Values estimated by a neural network for possibly hypothetical materials (not simulated directly)

Task: estimate the ML-r²SCAN result for EuGe₂Ni₂(103) surface (space group I4/mmm).
Answer: r2SCAN-calculated hydrogen adsorption energy ΔE_H -0.2 eV

Q: What does an ML model of the study of adsorption in HSE06 (starting from r2SCAN+rVV10's structures) give for Ca₂RhSn₈(001) surface (space group P4/mmm)?
A: The adsorption energy E_ads of S at the HSE06 level is -0.8 eV.

Q: What does ML-RPBE give for Sn₃Y₄Zn(110) surface (space group P4/mmm)?
A: The RPBE adsorption energy of H is -0.6 eV.

Task: estimate the ML-RPBE result for Ir₂Ti(111) surface (space group Fddd).
Answer: RPBE adsorption energy of S -2.2 eV